# ML estimates for known or invented materials (not first-principles results)

compound & space group & theory & ΔE$_{f}$ [eV per atom] \\
\hline
Sn$_{2}$GeN$_{4}$ & P3$_{2}$21 & ML-DFT-PBEsol & 0.1 \\
Pt$_{7}$Zn$_{2}$Al$_{2}$ & Imm2 & ML-DFT-r2SCAN & -0.7 \\
GeNi4Pd3 & I4/mmm & ML-DFT-r2SCAN & -0.1 \\
CrPb$_{6}$WO$_{12}$ & C2 & ML-r2SCAN+rVV10 & -1.7 \\
YFe2Pt & P-3m1 & ML-DFT-r2SCAN & -0.5 \\
Na$_{3}$LiMn$_{2}$O$_{6}$ & C2/m & ML-DFT-HSE06 & -1.9 \\
BiCu$_{3}$PS$_{4}$ & P1 & ML-r2SCAN+rVV10 & -0.3 \\
CaNiMoO(PO$_{4}$)$_{2}$ & Pnma & ML-r2SCAN+U & -2.5 \\
Mn7Ga3Ag24RuO36 & I4/m & ML-DFT-r2SCAN & -0.9 \\
Ba$_{6}$TiO$_{8}$ & Fm$\bar{3}$m & ML-DFT-HSE06 & -2.7 \\
Ca$_{2}$InAlO$_{5}$ & Cmc2$_{1}$ & ML-DFT-r2SCAN & -2.9 \\
Y$_{3}$Ge$_{4}$Zn$_{2}$ & Amm2 & ML-r2SCAN+rVV10 & -0.7 \\
CdFe3Ag8Te16Pb4 & P21/m & ML-r2SCAN+rVV10 & -0.1 \\
Cd(SeH)Br & C2/m & ML-r2SCAN+rVV10 & -0.6 \\
Ba4PtIn & P21/m & ML-DFT-r2SCAN & -0.5 \\
lithium iodide & F$\bar{4}$3m & ML-HSE06+D3 & -1.3 \\